Estimates, from a fitted model

For each compound: ML-estimated elastic constant C44 [GPa]; ML-estimated total thermal conductivity [W/(m K)]; ML-estimated elastic modulus E [gigapascals]; ML-estimated volume per atom [Å³ per atom]
Zn₀.₉Ni₀.₁Cl₂ 8.1, 1.45, 27.0, 24.0
Ce3Rb5 2.74, 6.8, 5.6, 66.9
Cs₂CuCl₂.₉₇Br₁.₀₃ 3.02, 0.68, 16.1, 32.7
Rb₂PtBr₆ 8.4, 0.65, 17.8, 31.6
CoCu3F9 30.7, 2.15, 71, 11.96
Cd₀.₈Ba₀.₂F₂ 22.6, 1.38, 74, 14.04
Fe₁.₂₅Rh₀.₇₅ 99, 50.0, 171, 13.19
PbMg₀.₈₃Nb₀.₁₇O₃ (No. 221) 63, 2.59, 150, 12.62
Eu₁.₈Yb₀.₂Ir₂O₇ 78, 4.58, 190, 12.21
Be₁₂Nb 147, 59, 319, 8.77
MnCoNi₂ (No. 225) 130, 78, 191, 11.71
MnCrPd₂ 99, 29.2, 179, 14.66
Fe₂.₉₂₅Ca₀.₀₈₁Mg₀.₀₆₉Al₁.₉Si₂.₈₅Ge₀.₁₅O₁₂ 93, 4.11, 234, 9.61
SrGeS₃ (No. 167) 20.5, 1.17, 49.5, 24.6
Mo₀.₉₇Re₀.₀₃ 112, 120, 328, 15.51
HfTl₂CuF₈ 19.0, 1.00, 50.1, 15.90
InO 28.4, 21.2, 77, 17.51
V0.916Ga1.92Ir0.08 75, 4.04, 179, 15.03
Co₁.₁₅Ir₀.₁Ge 90, 6.7, 216, 12.83
Ca(BrO₃)₂ 18.6, 1.96, 44.0, 15.42
Zn₁.₂₁₅Mn₁.₂₁₅Fe₀.₄₇Ca₀.₁₂Al₁.₉₈Si₃O₁₂ 81, 3.74, 208, 10.49
BaGaAu₂ 14.6, 11.7, 49.2, 24.6
In2FeO4 66, 7.4, 143, 12.61
Pb₂Bi₆Pd₂Se₁₃ 15.3, 0.67, 45.8, 26.8
SbCoPt 49.9, 14.3, 133, 16.25
LuTiNi₂ 38.1, 15.0, 106, 15.59
K₆BaO₄ 13.2, 1.45, 42.5, 21.6
ZrSr₄Ge₂C 22.2, 1.60, 64, 28.3
Co₀.₃₆Ni₀.₆₄ 109, 141, 223, 10.91
Ti₂Si 114, 30.7, 251, 15.60
Ca₄Al₄TeAs₄P₂ 33.7, 2.38, 85, 23.7
YCu₃B₂ 72, 27.6, 195, 12.39